Surrogate-model predictions

sapphire (aluminum(III) oxide), vanadium interstitial defect adjacent to Mg at the Al position by ML-predicted HSE06 => complex binding energy for Mg_Al′ + vanadiumᵢ′ ⇌ (Mg_Al-vanadiumᵢ)′′ (positive means attraction) -0.16 eV
4H-carborundum in P6₃mc, Sn–S complex (SnC–SC) by ML-HSE06 => complex binding energy for S_C× + Sn_C× ⇌ (S_C-Sn_C)× (positive means attraction) 0.06 eV
ferroelectric orthorhombic hafnium(IV) oxide, Si–As complex (SiHf–AsO) by ML-HSE06 => complex binding energy for As_O′ + Si_Hf× ⇌ (As_O-Si_Hf)′ (positive means attraction) 1.6 eV